About these data: all values are estimated by a machine-learned model of the named method and are neither calculated nor measured. Some random noise has been added.

This section concerns the Ti_i defect at the interface between NiSi and Ge(111) (remark: an idealized interface), whose interfacial segregation energy (energy at the preferred interface site, taking the semiconductor interior as zero) in ML-predicted r2SCAN meta-GGA is about -2.51 eV.
Evaluating the bulk-to-interface transfer energy (dopant energy at the best interface site minus that in the semiconductor) for Fe at an interstitial site at an interface site in the NiGa (CsCl type)/Si(111) stack (remark: an idealized interface) with ML-predicted r2SCAN meta-GGA gives about -2.21 eV.
With ML-predicted HSE06 hybrid DFT, the interstitial-to-cluster binding energy for the defect in diamond cubic silicon made by adding the Fe_i defect to a cluster of one N substituted next to a vacancy (remark: all defects neutral) is 2.9 eV.
Going by ML-predicted HSE06 hybrid DFT, the E_bind (positive if bound) for neutral defects for the vacancy–Sr complex (V(Mo)–Sr(Mo)) in molybdenite (molybdenum disulfide) (P6₃/mmc) should be 0.9 eV.
For Pd at an interstitial site where TaSi2 meets Ge(111) (remark: an idealized interface), the dopant segregation energy (positive if the dopant prefers the semiconductor interior to every interface site) expected from ML-predicted r2SCAN meta-GGA is -2.2 eV.
The short answer is that the ML-predicted r2SCAN meta-GGA interfacial work of separation for the Re(0001)-on-anti-anatase-structured Mo2N(001) interface carrying F at 1/2 monolayer coverage (remark: not checked against measurements) is about 0.8 J/m².
Within the ML-predicted HSE06 hybrid DFT approximation, the pairing energy (> 0 is attractive) for neutral pair from neutral constituents for a titanium–platinum defect pair (Ti_Ge–Ptᵢ) in germanium takes the value about 1.73 eV.
In ML-predicted r2SCAN meta-GGA, the segregation energy (negative when the best interface site is more stable than a site inside the semiconductor) associated with the a-ZrO1.71N0.19/SiGe3(001) heterointerface hosting the Mo interstitial (remark: an idealized interface; a learned potential made the glass) is -1.28 eV.
Based on ML-predicted HSE06 hybrid DFT, the binding energy of the added interstitial for the Bi4V complex in diamond-cubic Ge (Fd-3m) with Zn at an interstitial site attached (remark: all defects neutral) is estimated at 1.7 eV.
The ML-predicted r2SCAN+rVV10 prediction for the relaxed film-substrate work of separation of bixbyite-structured Sc2O3(110) coated with Ca(111), with 0.91 ML of H at the boundary (remark: this method failed a lab check: a work of adhesion's change between two substrates) is 1.43 J/m².
Evaluating the work of adhesion (energy per area to part the interface into relaxed surfaces, leaving the impurity where the energy is lower) for an interface holding F at 4.8 atoms per nm² between Ca(001) and aluminium diboride-structured ScB2(10-11) (remark: not checked against measurements) with ML-predicted r2SCAN meta-GGA gives about 1.5 J/m².
The ML-predicted r2SCAN meta-GGA number for the solute segregation energy (energy with the dopant at its preferred interface site less that with it in the semiconductor) of one Se atom in place of a host Si atom at the interface that Si(100) forms with WGe2 (MoSi2 type) (remark: an idealized interface) is -1.6 eV.
Going by ML-predicted HSE06 hybrid DFT, the pair binding energy (neutral defects, > 0 is attractive) for Be on Ge's site next to interstitial Ru in diamond-cubic Ge (Fd-3m) should be about 1.7 eV.
